Values estimated by a neural network (not calculations):

Within ML-r²SCAN+rVV10 with HSE06 band edges, a film of W(110) on SrMoO₄(001) (scheelite structure) is found to have an electron barrier of 0.84 eV.
Within ML-r²SCAN+rVV10 with HSE06 band edges, the rhombohedral Al₂O₃(011̄2)/orthorhombic RuSb₂(010) heterointerface, fit 3 is found to have a valence offset (film less substrate) of -3.28 eV.
Within ML-DFT (r2SCAN), crystalline Lu3CdN4 on amorphous Al2O3 (remark: a learned potential made the glass; this method failed a lab check) is found to have an effective work function of 3.98 eV.
Within an ML model of the study of a defect (r²SCAN+rVV10, against HSE06's band edges), P on the S site (PS) in Ga₃AsS₃ [No. 31] (remark: further charges may be stable) is found to have a defect's formation energy in mid-gap, under the growth that favours it of 0.70 eV.
Within ML-DFT (r2SCAN), amorphous Fe77B11Ta12 (remark: a learned potential made the glass) is found to have a density of 9.21 g/cm³.
Cl on the S site (ClS) in GeS₂ [No. 122] was studied in ML-hybrid DFT (HSE06) (remark: further charges may be stable), where its transition level above valence band (+1/0) equals 2.15 eV.
Within ML-DFT (r2SCAN), Ca₅Zn₂Cu₂AsP₆ [No. 156] is found to have a formation energy of -0.98 eV/atom.
amorphous Ge27As21Te52 was studied in an ML model of a learned potential, where its density equals 5.18 g/cm³.